These calculated values have been blurred a little, so none is exact

wurtzite AlN in P63mc, Li on Al's site next to interstitial H by approximate hybrid DFT (HSE06) => binding energy (positive if they attract) (Li_Al(-2) + H_i(-1) → Li_Al–H_i(-3)) -1.25 eV
alpha-aluminum(III) oxide in R-3c, Cl–Ge complex (Cl_O–Ge_Al) by approximate hybrid DFT (HSE06) => binding energy (positive if they attract) (Fermi level at mid-gap) -0.61 eV
In2O3 (diindium trioxide) in Ia-3, Mo_i migration, bixbyite, q=+3, unpaired electrons: 3 by approximate DFT (r2SCAN) (remark: At the lowest form or the saddle a carrier is only weakly bound, and spreads over much of the supercell) => migration barrier (in all three dimensions) 2.24 eV
quartz (silicon(IV) oxide) in P3221, F–N complex (F_O–N_O) by approximate hybrid DFT (HSE06) => binding energy (positive if they attract) (F_O(-1) + N_O(-1) → F_O–N_O(-2)) -0.73 eV
baddeleyite (zirconium(IV) oxide), Hf–Ta complex (Hf_Zr–Ta_Zr) by approximate hybrid DFT (HSE06) => binding energy (positive if they attract) (Hf_Zr(0) + Ta_Zr(0) → Hf_Zr–Ta_Zr(0)) 0.19 eV
monoclinic hafnium(IV) oxide, Ti–vacancy complex (Ti_Hf–Va_O) by approximate hybrid DFT (HSE06) => transition level above valence band (+2/+1) 3.42 eV
zinc blende gallium monoarsenide, N–O complex (N_As–O_As) by approximate hybrid DFT (HSE06) => binding energy (positive if they attract) (between neutral defects) 0.63 eV
BN (boron nitride) in F-43m, Si_i migration, zinc-blende, q=+2 by approximate hybrid DFT (HSE06) => migration barrier (in all three dimensions) 4.89 eV
diamond-cubic germanium in Fd-3m, N–Sn complex (N_Ge–Sn_Ge) by approximate hybrid DFT (HSE06) => binding energy (positive if they attract) (between neutral defects) 0.38 eV
zinc blende cadmium(II) telluride, Ag–Na complex (Ag_Cd–Na_Cd) by approximate hybrid DFT (HSE06) => binding energy (positive if they attract) (Ag_Cd(0) + Na_Cd(-1) + h⁺ → Ag_Cd–Na_Cd(0)) 1.18 eV
ordered Hf0.5Zr0.5O2 in Pc, Al–Sr complex (Al_Zr–Sr_Hf), ordered alloy by approximate hybrid DFT (HSE06) => binding energy (positive if they attract) (Al_Zr(-1) + Sr_Hf(-2) → Al_Zr–Sr_Hf(-3)) -0.03 eV
zinc blende ZnTe, Cl–vacancy complex (Cl_Te–Va_Te) by approximate hybrid DFT (HSE06) (remark: the host may rearrange around Cl_Te–v_Te(-1); the host may rearrange around Cl_Te(-1); v_Te can rearrange into a lower defect) => binding energy (positive if they attract) (Fermi level at the conduction band's bottom) 1.05 eV
C in Fd-3m, Be on C's site next to Sn on C's site by approximate hybrid DFT (HSE06) => binding energy (positive if they attract) (Be_C(0) + Sn_C(0) → Be_C–Sn_C(0)) 5.49 eV
wurtzite gallium mononitride in P63mc, Sc–N complex (Sc_Ga–N_i) by approximate hybrid DFT (HSE06) => binding energy (positive if they attract) (Sc_Ga(0) + N_i(+1) → Sc_Ga–N_i(+1)) 0.18 eV
diamond cubic Si in Fd-3m, Bi on Si's site next to N on Si's site by approximate hybrid DFT (HSE06) => binding energy (positive if they attract) (between neutral defects) 2.09 eV
GaP (gallium monophosphide) in F-43m, Sn_i migration, zinc-blende, q=+2 by approximate DFT (r2SCAN) => migration barrier (in all three dimensions) 1.11 eV
Pt (platinum) in Fm-3m, Va_Pt-mediated In_Pt diffusion, fcc by approximate DFT (r2SCAN) => migration barrier (in all three dimensions) 1.37 eV
YOF (yttrium oxide fluoride) in R-3m, Co_i migration, rhombohedral, q=+1, unpaired electrons: 2 by approximate hybrid DFT (HSE06) (remark: In r2SCAN the search met a form with two or more host atoms on other elements' sites, 1.6 eV under the path's top) => migration barrier (within the (0 0 1) plane) 1.93 eV
B4 zinc monoxide, Sn–Sn complex (Sn_Zn–Sn_Zn) by approximate hybrid DFT (HSE06) => binding energy (positive if they attract) (Fermi level at the conduction band's bottom) 0.54 eV
Ti (titanium) in P63/mmc, Va_Ti-mediated Ni_Ti diffusion, hcp by approximate DFT (r2SCAN) => migration barrier (within the (0 0 1) plane) 0.85 eV
4H-carborundum in P63mc, B–Cl complex (B_Si–Cl_C) by approximate hybrid DFT (HSE06) => binding energy (positive if they attract) (between neutral defects) 4.27 eV
HfSiO4 (hafnium(IV) silicate) in I41/amd, N–Y complex (N_O–Y_Hf) by approximate hybrid DFT (HSE06) (remark: the host may rearrange around N_O–Y_Hf(+1)) => transition level above valence band (+1/0) 1.27 eV
MgO (magnesium monoxide) in Fm-3m, interstitial vanadium diffusion, rock-salt, q=+2, unpaired electrons: 3 by approximate DFT (r2SCAN) (remark: In r2SCAN a form with the displaced host atom further from the guest, or the host further rearranged, lies up to 0.2 eV below the lowest compact form) => migration barrier (in all three dimensions) 1.41 eV
beta-Ga2O3 in C2/m, In on Ga's site next to a vacancy of Ga by approximate hybrid DFT (HSE06) (remark: In_Ga–v_Ga(+1) can rearrange into a lower defect; In_Ga–v_Ga can rearrange into a lower defect; the host may rearrange around In_Ga–v_Ga(+1); v_Ga(+1) can rearrange into a lower defect; the host may rearrange around v_Ga(+1); v_Ga can rearrange into a lower defect) => binding energy (positive if they attract) (In_Ga(0) + v_Ga(+1) → In_Ga–v_Ga(+1)) -1.19 eV
ZrSiO4 (zirconium(IV) silicate) in I41/amd, Y–Y complex (Y_Zr–Y_Zr) by approximate hybrid DFT (HSE06) => transition level above valence band (-1/-2) 0.59 eV
A-lanthanum sesquioxide, Al–vacancy complex (Al_La–Va_O) by approximate hybrid DFT (HSE06) => binding energy (positive if they attract) (Al_La(0) + v_O(+1) → Al_La–v_O(+1)) 0.46 eV
Y2O3 (yttrium sesquioxide) in Ia-3, Va_O-mediated F_O diffusion, bixbyite, q=+1 by approximate DFT (r2SCAN) => migration barrier (in all three dimensions) 2.2 eV
BeO (beryllium monoxide) in P63mc, Pt_i migration, wurtzite, q=+2 by approximate DFT (r2SCAN) => migration barrier (in all three dimensions) 1.4 eV
rhombohedral lanthanum aluminium oxide in R-3c, Ca–Si complex (Ca_La–Si_Al) by approximate hybrid DFT (HSE06) => binding energy (positive if they attract) (Fermi level at the valence band's top) -0.13 eV
CaF2 (calcium difluoride) in Fm-3m, O–vacancy complex (O_F–Va_Ca) by approximate hybrid DFT (HSE06) (remark: the host may rearrange around O_F–v_Ca(-1); O_F–v_Ca can rearrange into a lower defect; the host may rearrange around O_F(+1)) => binding energy (positive if they attract) (O_F(+1) + v_Ca(-2) → O_F–v_Ca(-1)) 1.82 eV
InGaZnO4 (indium gallium zinc oxide) in P2/m, F interstitial, ordered alloy by approximate hybrid DFT (HSE06) (remark: F_i(+1) can rearrange into a lower defect; F_i can rearrange into a lower defect) => transition level above valence band (+2/+1) 0.36 eV